Estimates, from a fitted model

For each compound: ML-estimated Debye temperature θ_D [kelvin]; ML-estimated bulk modulus [GPa]
CeRuFe0.75Co0.25Al10 | 439 111
Y2FeC4 | 469 147
Ag3Pt7 | 256 214
Pr2Cr2C3 | 360 136
Na0.97S0.03Bi | 136 26.2
ZnTiFe2Sb2 | 315 100
CuIr2Te3.68S0.32 | 162 83
NaNiIF8 | 263 24.5